ML-r2SCAN predicts that Al7Co16Ni7Rh7 (P3) has an estimated E_gap of 0.00 eV.

ML-r2SCAN with HSE06 band edges predicts that a V3Rh/SiGe(110) Schottky contact (remark: this method failed a lab check) has a φBn of 0.70 eV.

ML-r2SCAN+rVV10 predicts that Ba2AgAs (R-3m) has an average electron effective mass of 0.33 m_e.

ML-HSE06 predicts that RaSrGaSbO6 (No. 216) has an estimated E_gap of 2.20 eV.

ML-r2SCAN gives PtRh on amorphous Al2O3, interfacial oxygen 2 nm⁻² (remark: a learned potential made the glass) an unrelaxed work of separation of 1.54 J/m^2.

ML-r2SCAN gives Cr2CoNi (No. 47) a plasma energy ħω_p of 3.80 eV.

ML-r2SCAN+rVV10 with HSE06 band edges predicts that H in an interstitial position in ordered Mg0.5Hg0.5SnAs2 (No. 82) (remark: further charges may be stable) has a (+1/0) donor level above the valence band of 0.43 eV.

ML-r2SCAN predicts that MgCu3Zn3 (No. 176) has a plasma energy ħω_p of 7.21 eV.

ML-r2SCAN gives Ra3Nb2S8 (No. 148) an incompressibility of 34.8 GPa.

ML-r2SCAN+rVV10 predicts that ordered Cd0.4Hg0.6Sn3Se4 (No. 6) has a formation energy from the elements of -0.43 eV atom⁻¹.

ML-r2SCAN+rVV10 gives Re(0001) on LaInO3(100) (orthorhombic perovskite structure) (remark: this method failed a lab check) an interfacial work of separation of 2.16 J/m^2.

ML-r2SCAN gives GaV5F24 (No. 2) an ε_elec from r2SCAN of 2.80.